Properties predicted by machine learning for known or invented materials (not calculations).

ML-DFT (r2SCAN) run on FeTiSb4 (space group P4/nbm, No. 125) finished: bulk modulus = 73 GPa
ML-r²SCAN+rVV10 run on a-Ta0.6Al0.4O1.45N0.433 (remark: a learned potential made the glass) finished: energy of formation = -2.64 eV/atom
ML-r²SCAN+rVV10 run on Hf2N (space group I41/amd), (001) surface finished: WF = 3.47 eV
an ML model of a dielectric-dependent hybrid + SOC run on Sr0.5Pb0.5Sn0.75Ti0.25O3–BaTiO3 heterointerface on a (001) SrHf0.75Ti0.25O3 substrate (remark: this method failed a lab check) finished: valence band discontinuity ΔE_v (positive if higher in the first layer) = 0.31 eV
ML-DFT (r2SCAN) run on GaAsO4 (space group P2/c, No. 13) finished: ε_∞ = 3.97
ML-DFT (r2SCAN) run on GaIn2Mg6 (space group P-62m, No. 189) finished: predicted bandgap energy = 0.00 eV
ML-DFT (r2SCAN) run on Nb2La2O7Br2 (space group P42/m, No. 84) finished: predicted bandgap energy = 2.44 eV
ML-BEEF-vdW, on RPBE's structures run on NbTeSe4 (space group P-6), (10-10) surface finished: BEEF-vdW-computed energy of adsorption for CO = -0.18 eV
an ML model of a dielectric-dependent hybrid + SOC run on La0.5Y0.5Al0.25Sc0.75O3/Ca0.5Pb0.5Zr0.5Sn0.5O3 on K0.5Ag0.5NbO3(001) (remark: this method failed a lab check) finished: valence band discontinuity ΔE_v (positive if higher in the first layer) = -0.89 eV
ML-DFT (r2SCAN) run on a-Si0.63Al0.32Sc0.05O0.965N0.567 (remark: a learned potential made the glass) finished: ΔE_f = -2.25 eV/atom
ML-DFT (r2SCAN) run on Si3Ag2Pd10Rh4 (space group I-4m2, No. 119) finished: predicted bandgap energy = 0.00 eV
ML-DFT (r2SCAN) run on CaGaCrSi (space group Cmcm) finished: predicted bandgap energy = 0.00 eV
ML-DFT (r2SCAN) run on Ti (space group P63/mmc, No. 194), Zn at infinite dilution finished: E_sol relative to the pure solute element = -0.25 eV
an ML model of a dielectric-dependent hybrid + SOC run on β-Al1.25In0.25Ga0.5O3–β-In0.25Al0.75GaO3 heterointerface on a (001) β-Al0.5Ga1.5O3 substrate (remark: this method failed a lab check) finished: valence band discontinuity ΔE_v (positive if higher in the first layer) = -0.19 eV
ML-r²SCAN+U run on Sn3Mn2K2O9 (space group P321, No. 150) finished: predicted bandgap energy = 1.21 eV
ML-r²SCAN+rVV10 run on HgAg2SiTeS3 (space group Cm, No. 8) (remark: without LO-TO splitting) finished: highest-frequency Γ mode without LO–TO splitting = 504 1/cm